Predictions of a model fitted to DFT (not first-principles results):

Zr6CuIn2 in P-62m was studied in ML-r2SCAN meta-GGA, where its imaginary part of the interband dielectric function at 1 eV equals 22.8.
Nb3Te4Mo2 in C2/m was studied in ML-r2SCAN+rVV10, where its imaginary part of the interband dielectric function at 1 eV equals 17.1.
Within ML-r2SCAN meta-GGA, TiV5W4 in P4/mmm is found to have an imaginary part of the interband dielectric function at 1 eV of 35.9.
CeAlSi2 in P-3m1 was studied in ML-r2SCAN meta-GGA, where its imaginary part of the interband dielectric function at 1 eV equals 21.6.
Within ML-r2SCAN meta-GGA, W15Mo16Pd in F-43m is found to have an imaginary part of the interband dielectric function at 1 eV of 48.3.
Y4NiRh3 in Pmmm was studied in ML-r2SCAN meta-GGA, where its imaginary part of the interband dielectric function at 1 eV equals 28.2.
Sr2Y4Ga5Ni2Ge3 in P-6m2 was studied in ML-r2SCAN meta-GGA, where its imaginary part of the interband dielectric function at 1 eV equals 24.0.
Ru2Cu2Ga in Immm was studied in ML-r2SCAN meta-GGA, where its imaginary part of the interband dielectric function at 1 eV equals 42.8.
Zr5Ir in Cmmm was studied in ML-r2SCAN meta-GGA, where its imaginary part of the interband dielectric function at 1 eV equals 46.9.
Within ML-r2SCAN+rVV10, Ba3Sr2Bi6 in Cm is found to have an imaginary part of the interband dielectric function at 1 eV of 9.7.
Co2InGa in P21/m was studied in ML-r2SCAN meta-GGA, where its imaginary part of the interband dielectric function at 1 eV equals 31.1.
ZrScSi4 in Pmn21 was studied in ML-r2SCAN meta-GGA, where its imaginary part of the interband dielectric function at 1 eV equals 29.8.
Within ML-r2SCAN meta-GGA, Ba3RhAs3 in Cmcm is found to have an imaginary part of the interband dielectric function at 1 eV of 8.5.
Within ML-r2SCAN meta-GGA, V4Mg3Ag in P4/mmm is found to have an imaginary part of the interband dielectric function at 1 eV of 31.6.
Within ML-r2SCAN meta-GGA, ScAu in Cmcm is found to have an imaginary part of the interband dielectric function at 1 eV of 40.4.
Within ML-r2SCAN meta-GGA, LaPdTe in I41md is found to have an imaginary part of the interband dielectric function at 1 eV of 4.58.
Within ML-r2SCAN meta-GGA, Ca4MgPt5 in P4/mmm is found to have an imaginary part of the interband dielectric function at 1 eV of 44.2.
Within ML-r2SCAN+rVV10, Y5SbTe4 in Immm is found to have an imaginary part of the interband dielectric function at 1 eV of 2.14.
Cu4Nb3O10 in I4/mmm was studied in ML-r2SCAN meta-GGA, where its imaginary part of the interband dielectric function at 1 eV equals 1.34.
Within ML-r2SCAN meta-GGA, Ca6P12Pd9Pt5W2 in Pmm2 is found to have an imaginary part of the interband dielectric function at 1 eV of 24.1.
Within ML-r2SCAN meta-GGA, VPt2 in Immm is found to have an imaginary part of the interband dielectric function at 1 eV of 37.7.
Within ML-r2SCAN meta-GGA, SnCu8Ga3 in R3m is found to have an imaginary part of the interband dielectric function at 1 eV of 64.
La2Pd3PtGa4 in P-4m2 was studied in ML-r2SCAN meta-GGA, where its imaginary part of the interband dielectric function at 1 eV equals 35.5.
Li2Hf7TiZn13Pd7 in R3m was studied in ML-r2SCAN meta-GGA, where its imaginary part of the interband dielectric function at 1 eV equals 39.9.
Within ML-r2SCAN meta-GGA, Sr2SiGeSe2 in P-6m2 is found to have an imaginary part of the interband dielectric function at 1 eV of 6.2.
Within ML-r2SCAN meta-GGA, Mg4Ir7Ge6 in Ama2 is found to have an imaginary part of the interband dielectric function at 1 eV of 25.0.
Within ML-r2SCAN meta-GGA, Ba2Cu4InMg3 in P-4m2 is found to have an imaginary part of the interband dielectric function at 1 eV of 39.1.
Within ML-r2SCAN meta-GGA, LiCo4Si in F-43m is found to have an imaginary part of the interband dielectric function at 1 eV of 39.9.
Within ML-r2SCAN meta-GGA, YNi4Sn2 in R-3m is found to have an imaginary part of the interband dielectric function at 1 eV of 30.5.
Within ML-r2SCAN meta-GGA, Pd7GaAs2 in I4/mmm is found to have an imaginary part of the interband dielectric function at 1 eV of 40.7.
Within ML-r2SCAN meta-GGA, Hf6RuPd5 in Cmmm is found to have an imaginary part of the interband dielectric function at 1 eV of 30.6.
Within ML-r2SCAN meta-GGA, Sr2AgIn in P4/mmm is found to have an imaginary part of the interband dielectric function at 1 eV of 21.4.